Predictions of a model fitted to DFT for possibly hypothetical materials

We ran an ML model of a learned potential on amorphous silicon tantalum scandium oxide (Si0.63Ta0.23Sc0.14O2.045) and found that its density is 3.53 g/cm³. When amorphous As55Sc45 oxynitride with 35% N is calculated with an ML model of a learned potential, the density is 4.17 g/cm³. We ran an ML model of a learned potential on a-SrSiON (21.6 at.% Sr, 20.8 at.% Si, 46.7 at.% O and 11 at.% N) and found that its density is 3.70 g/cm³. We ran an ML model of a learned potential on amorphous Si70Sr30 oxynitride with 28% N and found that its density is 3.23 g/cm³. We ran an ML model of a learned potential on a-SiYAlON (26.6 at.% Si, 6.2 at.% Y, 5.8 at.% Al, 42.4 at.% O and 19.1 at.% N) and found that its density is 3.11 g/cm³. We ran an ML model of a learned potential on amorphous titanium silicon scandium aluminum oxide (Ti0.48Si0.31Sc0.12Al0.09O1.895) and found that its density is 3.34 g/cm³. We ran an ML model of a learned potential on a-S-Si-Sb (5 at.% Si and 4 at.% Sb, balance S) and found that its density is 2.10 g/cm³. We ran an ML model of a learned potential on amorphous silicon yttrium oxide (Si0.7Y0.3O1.85) and found that its density is 3.10 g/cm³.